Approximate values from a learned model for possibly hypothetical materials.

ML-r2SCAN+rVV10 predicts that amorphous Sr55Sn26N12Lu7 oxide (remark: a learned potential made the glass) has a ΔE_form of -2.67 eV/atom.
ML-r2SCAN+rVV10 predicts that glassy HfO2–SiO2–MgO (63 mol% HfO2, 19 mol% SiO2, 18 mol% MgO) (remark: a learned potential made the glass) has a ΔE_form of -3.47 eV/atom.
ML-r2SCAN+rVV10 gives glassy SiO2–Ta2O5–Li2O (74.2 mol% SiO2, 20.8 mol% Ta2O5, 5 mol% Li2O) (remark: a learned potential made the glass) a ΔE_form of -2.95 eV/atom.
ML-r2SCAN+rVV10 predicts that glassy Al2O3–GeO2–SrO (52.7 mol% Al2O3, 26 mol% GeO2, 21.4 mol% SrO) (remark: a learned potential made the glass) has a ΔE_form of -2.95 eV/atom.
ML-r2SCAN+rVV10 predicts that glassy Al0.91Si0.09O0.62N0.62 (remark: a learned potential made the glass) has a ΔE_form of -2.21 eV/atom.
ML-r2SCAN+rVV10 predicts that glassy Al77C3H20 (at.%, density 2.323 g/cm³) (remark: a learned potential made the glass) has a ΔE_form of 0.12 eV/atom.
ML-r2SCAN+rVV10 gives amorphous Bi83Te17 oxide (remark: a learned potential made the glass) a ΔE_form of -1.27 eV/atom.
ML-r2SCAN+rVV10 gives glassy B2O3–TiO2 (35.1 mol% B2O3, 64.9 mol% TiO2) (remark: a learned potential made the glass) a ΔE_form of -2.89 eV/atom.